A fitted model's guesses (not calculations)

Crystal & Method & Remark & Effective work function [eV] \\
\hline
interface between Pb3Tc and SiO2 & ML-r²SCAN & a learned potential made the glass; this method failed a lab check & 3.9 \\
interface between Mo3Sc and ZrO2 & ML-r²SCAN & a learned potential made the glass; this method failed a lab check & 3.7 \\